Estimates, from a fitted model

For each compound: ML-estimated volume per atom [Å³]; ML-estimated formation enthalpy [eV/atom]; ML-estimated thermal conductivity λ [W/(m K)]
Ca2LaSbO6: 13.79, -3.00, 2.49
YbAl9Rh4Si6 (ytterbium aluminum rhodium silicide): 15.52, -0.63, 8.0
CPd2Sn: 14.74, -0.12, 24.9
Dy2Zn(SeO4)2(TeO3)2 (P-1): 14.00, -1.88, 1.45
Sr4Al2FeS6F4: 19.02, -2.64, 1.67
Tl2FePS5: 24.3, -0.50, 0.92
CsH4ZnO2F4: 12.43, -1.91, 0.99
TlCrTe2 (thallium chromium telluride): 27.6, -0.38, 1.07
NdSeF: 19.45, -3.16, 2.82
Co-Cu-Y compound Co8Cu4Y: 12.64, -0.07, 21.4
As2P2H4BrNO6: 13.32, -1.25, 1.46
SrRbF4 (strontium rubidium fluoride): 17.66, -3.20, 1.53
MnV6Ga4NiSn6: 17.14, -0.23, 2.69
KHBr0.16I1.84F12: 15.25, -1.66, 0.67
K2LiRhF6 (potassium lithium rhodium fluoride): 13.37, -2.67, 1.77
SrCdPF: 20.3, -1.97, 2.44
SrNdMgNbO6: 12.62, -3.35, 2.20
BaAgTe3Bi: 33.3, -0.77, 0.448
Ga2S0.25Te0.75Se2: 27.1, -0.73, 1.33
Ba3NaGa3Si6O20: 13.56, -3.04, 2.04
Ca2CoGe2O7: 13.48, -2.40, 2.35
NdInS2O: 20.0, -2.03, 1.75
Na5AgGe2Te7: 30.4, -0.61, 0.440
SnHg7As4Br6: 28.2, -0.40, 0.420
CeSbCo: 22.1, -0.80, 2.28
PO6: 14.73, -0.86, 3.60
Ta2As: 16.88, -0.46, 8.5
RbTlF4 (rubidium thallium fluoride): 17.23, -2.30, 1.36
LaEu3B4O12: 11.60, -3.25, 4.43
B2S2F: 18.35, -1.02, 5.9
Zn3H8C4S2N6O10: 10.56, -0.79, 1.24
K2MgAlF7 (potassium magnesium aluminum fluoride): 13.14, -3.67, 3.08